# Learned estimates of DFT results for real and hypothetical materials (not first-principles results)

ML-r2SCAN run on Ba3V4Ag3 [No. 63] finished: plasma frequency = 1.65 eV
ML-r2SCAN+D4, from the Fermi surface run on Ba3Pt4Bi4 [No. 12] finished: average unscreened plasma frequency = 2.80 eV
ML-r2SCAN run on LaCo9Si4 [No. 140] finished: plasma frequency = 2.28 eV
ML-r2SCAN run on Cd20Ni4Ag5Pd6 [No. 166] finished: plasma frequency = 4.99 eV
ML-r2SCAN run on LaCu8Pt3 [No. 55] finished: ħω_p (r²SCAN) = 3.90 eV
ML-r2SCAN run on Ca4RhAs [No. 15] finished: plasma frequency = 2.05 eV
ML-r2SCAN+rVV10 run on KCuZrTe2Se [No. 63] finished: plasma frequency = 0.29 eV
ML-r2SCAN run on Ag2FeSb [P4/mmm] finished: plasma frequency = 4.06 eV
ML-r2SCAN run on Hf8Cu4AgAu7 [No. 51] finished: plasma frequency = 3.14 eV
ML-r2SCAN run on MnGaSn [No. 216] finished: plasma frequency = 5.69 eV
ML-r2SCAN run on Ni5Zn6 [No. 1] finished: plasma frequency = 4.19 eV
ML-r2SCAN run on TaCo4Rh [No. 216] finished: plasma frequency = 3.20 eV